# Neural-network predictions for known or invented materials

Au1 Pb1 Zr1 [Pnma]; ML-DFT-r2SCAN; lowest plasmon: 13.2 eV
Ga2IrSn2 [C2/m]; ML-DFT-r2SCAN; lowest plasmon: 15.2 eV
Co3 Cu4 Pt2 Y6 [Fm-3m]; ML-DFT-r2SCAN; lowest plasmon: 12.6 eV
Cu3 Mn5 [P4/mmm]; ML-DFT-r2SCAN; lowest plasmon: 13.2 eV
Si7 Sn2 [P-3m1]; ML-DFT-r2SCAN; lowest plasmon: 16.8 eV
Ga3 Ge4 Sr2 Zn1 [P-4m2]; ML-DFT-r2SCAN; lowest plasmon: 13.6 eV
Co2 Ge1 In1 [Amm2]; ML-DFT-r2SCAN; lowest plasmon: 16.1 eV
Pd4 Sn1 Sr2 V3 [P-4m2]; ML-DFT-r2SCAN; lowest plasmon: 11.5 eV
Hf3 Se2 Si2 [C2/m]; ML-DFT-r2SCAN; lowest plasmon: 19.5 eV
La6 N2 Se3 Te1 [C2/m]; ML-DFT-r2SCAN; lowest plasmon: 10.4 eV
Ca3Zn9Ga2 [Immm]; ML-DFT-r2SCAN; lowest plasmon: 12.4 eV
Co1 In4 Mg1 [I4/mcm]; ML-DFT-r2SCAN; lowest plasmon: 12.3 eV
In7Ga16SiNi16 [I4mm]; ML-DFT-r2SCAN; lowest plasmon: 14.6 eV
ScIn5 [F-43m]; ML-DFT-r2SCAN; lowest plasmon: 11.8 eV
Fe3 S2 [R32]; ML-DFT-r2SCAN; lowest plasmon: 20.2 eV
As3 Ir4 La2 Mg1 [P-4m2]; ML-DFT-r2SCAN; lowest plasmon: 16.1 eV